Every entry in this file is a machine-learned estimate of what the listed functional would return, not a calculated or measured result. Some random noise has been added.

Next is the Co–N complex (Coᵢ–N_Ge) in zincblende Si₀.₅Ge₀.₅ (F4̄3m, chemically ordered alloy), where ML-predicted HSE06 puts the pair binding energy (positive means attraction) for neutral defects at 1.88 eV.
In the ML-predicted HSE06 description of Sn substituting for Si complexed with N substituting for Ge (Sn_Si–N_Ge) in zinc-blende SiGe (F-43m, alloy with ordered site occupancy), the Eb (neutral defects, positive means attraction) is about 1.01 eV.
In the case of the Ba(Ge)-Cu(Si) complex in zinc blende SiGe (alloy in an ordered configuration), the binding energy (positive if they attract) (between neutral defects) from ML-predicted HSE06 is about 1.8 eV.
Note on the complex formed by Cu in an interstitial position and an Au dopant on a Ge site in zinc-blende Si0.5Ge0.5 (No. 216, ordered alloy phase): pair binding energy (neutral pair from neutral constituents, isolated defects minus complex) with ML-predicted HSE06 is 1.4 eV.
Density functional theory with ML-predicted HSE06 puts the association energy (positive = bound) for neutral pair from neutral constituents for the complex formed by a Cl interstitial defect and a H interstitial defect in Si at 1.4 eV.
In this work, the binding energy of the complex (positive if bound) for neutral pair from neutral constituents for the Zn_Ge-Re_Ge complex in diamond-cubic Ge (Fd-3m, #227) at the ML-predicted HSE06 level is 0.4 eV.
Next is substitutional Na adjacent to substitutional W in diamond-cubic germanium, where ML-predicted HSE06 puts the E_b (neutral pair from neutral constituents, positive if bound) at 2.1 eV.
Using ML-predicted HSE06, we find that the binding energy E_b (neutral pair from neutral constituents, energy released on pairing) for the Ag-Fe pair (Ag(Ge)–Fe(i)) in zinc blende Si0.5Ge0.5 (an ordered alloy) is 1.2 eV.
If you need the binding energy Eb (neutral pair from neutral constituents, positive if bound) for interstitial Li complexed with interstitial Ta in zinc blende Si0.5Ge0.5 (F-43m, cubic, ordered alloy), ML-predicted HSE06 gives about 0.99 eV.
If ML-predicted HSE06 is used for the vacancy-centred SiV cluster in diamond-cubic Ge (Fd-3m) after capturing the S_i defect, the resulting capture energy (drop in energy on adding one neutral interstitial to the neutral cluster) is 3.4 eV.
For substitutional Pt neighboring substitutional Ca in diamond cubic Si, the binding energy of the complex (isolated defects minus complex) for neutral defects at the ML-predicted HSE06 level of theory is 1.5 eV.
Property: vacancy-dopant cluster binding energy (amount by which the neutral cluster lies below all its isolated neutral parts); system: the Te2Al2V cluster in diamond cubic Si (Fd-3m); ML-predicted HSE06 value: 7.60 eV.
